{"compound": "Sr2La4Zn3Ni3Pd3", "space_group": "No. 186", "method": "ML-r2SCAN", "remark": "probably metallic, and in good metals electrons carry most of the heat", "κL,min [W/mK]": 0.481}
{"compound": "Al16AsC6N", "space_group": "No. 15", "method": "ML-r2SCAN", "κL,min [W/mK]": 1.86}
{"compound": "Hf3Zn6Ni4Pt4", "space_group": "No. 156", "method": "ML-r2SCAN", "remark": "probably metallic, and in good metals electrons carry most of the heat", "κL,min [W/mK]": 0.744}
{"compound": "HgCd2Se2S", "space_group": "Cmc21", "method": "ML-r2SCAN+rVV10", "κL,min [W/mK]": 0.394}
{"compound": "LiCoPtSe4", "space_group": "Cm", "method": "ML-r2SCAN", "κL,min [W/mK]": 0.597}
{"compound": "Mg14CrCu", "space_group": "No. 187", "method": "ML-r2SCAN", "remark": "probably metallic, and in good metals electrons carry most of the heat", "κL,min [W/mK]": 0.93}
{"compound": "Ba3ScHf2O9", "space_group": "No. 164", "method": "ML-r2SCAN", "remark": "probably metallic, and in good metals electrons carry most of the heat", "κL,min [W/mK]": 1.22}
{"compound": "Ti3Zn3CoPd5Pt5", "space_group": "No. 119", "method": "ML-r2SCAN", "remark": "probably metallic, and in good metals electrons carry most of the heat", "κL,min [W/mK]": 0.90}
{"compound": "Ni8RhCu2", "space_group": "C2/m", "method": "ML-r2SCAN", "remark": "probably metallic, and in good metals electrons carry most of the heat", "κL,min [W/mK]": 1.36}
{"compound": "Sc4SnSbTi2", "space_group": "No. 10", "method": "ML-r2SCAN+rVV10", "remark": "probably metallic, and in good metals electrons carry most of the heat", "κL,min [W/mK]": 0.824}
{"compound": "Ba4Y2ZnFeO12", "space_group": "C2/c", "method": "ML-r2SCAN+U", "κL,min [W/mK]": 1.12}
{"compound": "TbCuMgS3", "space_group": "No. 11", "method": "ML-r2SCAN", "κL,min [W/mK]": 0.818}